These calculated values have been blurred a little, so none is exact

monoclinic HfO2 (P2_1/c), Si-F pair (Si_Hf–F_O) by approximate DFT-HSE06 (remark: some electrons of Si_Hf(-2) may be the host's own) → binding energy E_b for F_O^{+1} + Si_Hf^{-2} -> (F_O–Si_Hf)^{-1} (energy released on pairing) 0.43 eV